Ba<sub>3</sub>PbSe<sub>4</sub> (barium lead selenide) in #166, temperature: 300
functional: ML-DFT-r2SCAN
Tr(κ<sub>L</sub>)/3 of the isotopically pure material at room temperature (BTE, r2SCAN functional): 1.17 W/m-K

Sr<sub>4</sub>FeO<sub>5</sub> (strontium iron oxide) in #12
functional: ML-r2SCAN+U
m<sub>h</sub>*: 14.9 m₀

Ca7Mg in P-6m2
functional: ML-DFT-r2SCAN
shear modulus G: 8.5 GPa

amorphous 89.9SiO<sub>2</sub>–5.8Al<sub>2</sub>O<sub>3</sub>–4.2HfO<sub>2</sub> (mol%)
functional: ML-r2SCAN with HSE06's shift
remark: a learned potential made the glass; this method failed a lab check
predicted E<sub>Tauc</sub>: 6.78 eV

SiO<sub>2</sub>/HfO<sub>2</sub> (amorphous, dipole layer: Sr oxide, cation dose: 3.6×10¹⁴/cm²)
functional: ML-DFT-r2SCAN
remark: a learned potential made the glass; this method failed a lab check; the HfO2 is largely crystalline
Vth change: -1.148 V

Fe8NiRh3 in P4/mmm
functional: ML-DFT-r2SCAN
predicted band gap E<sub>g</sub>: 0.00 eV

cubic ZnS(110)/ZrSiO<sub>4</sub>(100) heterojunction
functional: ML-r2SCAN+rVV10 with HSE06 band edges
band offset VBM(ZnS) − VBM(ZrSiO<sub>4</sub>): 2.67 eV

intermetallic Ta<sub>3</sub>Zr<sub>4</sub>Pd in #47
functional: ML-DFT-r2SCAN
ΔH<sub>f</sub>: -0.08 eV/atom

a-Ti<sub>0.6</sub>Ga<sub>0.4</sub>O<sub>1.1</sub>N<sub>0.47</sub> in contact with Ge
functional: ML-r2SCAN with hybrid band edges
remark: a learned potential made the glass; this method failed a lab check
electron barrier height: 1.01 eV

magnesium orthosilicate in #164, N-for-O substitution
functional: ML-r2SCAN with HSE06 band edges
remark: further charges may be stable
acceptor level (0/−1) above E<sub>v</sub>: 2.79 eV

β-AlIn<sub>0.5</sub>Ga<sub>0.5</sub>O<sub>3</sub>/β-Al<sub>0.75</sub>Ga<sub>1.25</sub>O<sub>3</sub> interface, coherently strained to (010)-oriented β-Ga<sub>2</sub>O<sub>3</sub>
functional: an ML model of a dielectric-dependent hybrid + SOC
remark: this method failed a lab check
band offset VBM(β-AlIn<sub>0.5</sub>Ga<sub>0.5</sub>O<sub>3</sub>) − VBM(β-Al<sub>0.75</sub>Ga<sub>1.25</sub>O<sub>3</sub>): -0.07 eV

ZrZn4Si4Ni6Sn in P-1
functional: ML-DFT-r2SCAN
bulk resistivity at room temperature: 24.0 μΩ-cm

Sr<sub>2</sub>Zr<sub>3</sub>Nb<sub>3</sub>F<sub>26</sub> (strontium zirconium niobium fluoride) in #33
functional: ML-DFT-HSE06
predicted band gap E<sub>g</sub>: 1.36 eV

BaGe<sub>3</sub>O<sub>9</sub>Zr in #188
functional: ML-DFT-r2SCAN
remark: without LO-TO splitting
maximum zone-center phonon frequency (no LO-TO splitting): 919 cm-1

intermetallic Ca<sub>3</sub>Ga<sub>2</sub>Hg in #123
functional: ML-DFT-r2SCAN
bulk resistivity at room temperature: 18.6 μΩ-cm

Ti<sub>5</sub>Pb<sub>3</sub>O (titanium lead oxide) in #193
functional: ML-DFT-r2SCAN
average linear thermal expansion coefficient at room temperature: 11.9 ×10⁻⁶ K⁻¹

O<sub>8</sub>RbS<sub>2</sub>Sb in #147, (10-10) slab
functional: ML-r2SCAN+rVV10
ionization energy: 7.25 eV

Ba<sub>2</sub>LuRhO<sub>6</sub> (barium lutetium rhodium oxide) in #225
functional: ML-DFT-r2SCAN
ω<sub>p</sub>: 1.75 eV

ScTe<sub>2</sub> (scandium telluride) in #12, (10-1) slab, from the bulk band edges
functional: ML-DFT-r2SCAN
ionization energy: 5.11 eV

La<sub>4</sub>Bi<sub>2</sub>O<sub>9</sub> (lanthanum bismuth oxide) in #1, Er-for-Bi substitution
functional: an ML model of the study of a defect (r2SCAN, against HSE06's band edges, with one trapped carrier's self-interaction removed)
remark: further charges may be stable
E<sub>f</sub>(defect) at E<sub>F</sub> = (E<sub>V</sub> + E<sub>C</sub>)/2 for the most favorable chemical potentials: 0.51 eV

InSb4F13 in I-4
functional: ML-DFT-r2SCAN
ΔH<sub>f</sub>: -2.41 eV/atom

Ca4LaGdGe2As2 in P1
functional: ML-DFT-HSE06
predicted band gap E<sub>g</sub>: 0.51 eV

Ba<sub>0.5</sub>Pb<sub>0.5</sub>HfO<sub>3</sub>/SrZr<sub>0.75</sub>Hf<sub>0.25</sub>O<sub>3</sub> interface, coherently strained to (001)-oriented Ba<sub>0.5</sub>Pb<sub>0.5</sub>SnO<sub>3</sub>
functional: an ML model of a dielectric-dependent hybrid + SOC
remark: this method failed a lab check
band offset VBM(Ba<sub>0.5</sub>Pb<sub>0.5</sub>HfO<sub>3</sub>) − VBM(SrZr<sub>0.75</sub>Hf<sub>0.25</sub>O<sub>3</sub>): 0.85 eV

amorphous Hf77Zr15Sc8 oxynitride with 17% N
functional: ML-r2SCAN+rVV10
remark: a learned potential made the glass
ρ: 8.70 g/cm³

lutetium(III) selenide in #206, N-for-Se substitution
functional: ML-DFT-HSE06
remark: further charges may be stable
acceptor level (0/−1) above E<sub>v</sub>: 0.20 eV

HfO<sub>12</sub>Sb<sub>2</sub>Sc<sub>2</sub>Zr in #102
functional: ML-DFT-r2SCAN
shear modulus G: 102 GPa

CaGaTaO<sub>5</sub> (calcium gallium tantalum oxide) in #15, Mg-for-Ga substitution, at the defect's most favorable μ limit
functional: ML-r2SCAN with HSE06 band edges
remark: further charges may be stable
ΔH<sub>f</sub> (E<sub>F</sub> = E<sub>VBM</sub> + E<sub>g</sub>/2): 0.63 eV

Fm-3m Cs2GeF6(110) on P42/mcm AgTaF6(001)
functional: ML-r2SCAN+rVV10
remark: this method failed a lab check
work of separation: 0.38 J m-2

amorphous B35Si47N18 at 2.203 g/cm³
functional: ML-DFT-r2SCAN
remark: a learned potential made the glass
total dielectric constant (electronic + ionic): 16.0

AlAs0.125Sb0.875/Al0.5625Ga0.4375Sb on CdSe(110)
functional: ML-HSE06 + SOC
remark: this method failed a lab check
band offset VBM(AlAs<sub>0.125</sub>Sb<sub>0.875</sub>) − VBM(Al<sub>0.5625</sub>Ga<sub>0.4375</sub>Sb): -0.29 eV

intermetallic ScRh<sub>3</sub>Ga<sub>2</sub> in #164
functional: ML-DFT-r2SCAN
shear modulus G: 78 GPa

MgTiO<sub>3</sub>(0001)/AgCd<sub>2</sub>GaS<sub>4</sub>(110) heterojunction
functional: ML-r2SCAN+rVV10 with HSE06 band edges
band offset VBM(MgTiO<sub>3</sub>) − VBM(AgCd<sub>2</sub>GaS<sub>4</sub>): -1.57 eV